amorphous Ga29Sb23Se48 | ML-r2SCAN with HSE06's shift (remark: a learned potential made the glass; this method failed a lab check) | estimated Tauc band gap: 1.01 eV
(111) Ti$_{12}$In$_3$Sb surface [P4mm, #99] | ML-r2SCAN meta-GGA | adsorption energy of CO calculated with the r²SCAN functional: -3.52 eV
SrMnN$_2$ [P4/nmm, #129] | ML-DFT (PBEsol) | resistivity ρ at 300 K: 72 uOhm cm
La$_8$PtAg$_2$ [C2/m, #12] | ML-r2SCAN meta-GGA | estimated bandgap: 0.00 eV
In$_x$Al$_{1-x}$As (x = 0.75)/ZnS$_{1-x}$Se$_x$ (x = 0.625) heterostructure, pseudomorphic on ZnS$_{0.1875}$Se$_{0.8125}$(001) | ML-HSE06 with spin–orbit coupling (remark: this method failed a lab check) | band offset CBM(ZnS$_{0.375}$Se$_{0.625}$) − CBM(In$_{0.75}$Al$_{0.25}$As): 0.43 eV
AgVO$_3$·F$_2$O [Pnma, #62] | ML-HSE06 hybrid DFT | estimated bandgap: 2.34 eV
KTaO3/KNb0.75Sb0.25O3 on BaHf0.25Ti0.75O3(001) | an ML model of a dielectric-dependent hybrid with spin–orbit coupling (remark: this method failed a lab check) | band offset VBM(KTaO$_3$) − VBM(KNb$_{0.75}$Sb$_{0.25}$O$_3$): 0.01 eV
NaY$_2$S$_3$ [P$\bar{3}$m1, #164] | ML-r2SCAN meta-GGA | bare plasma frequency ω$_{pl}$: 3.04 eV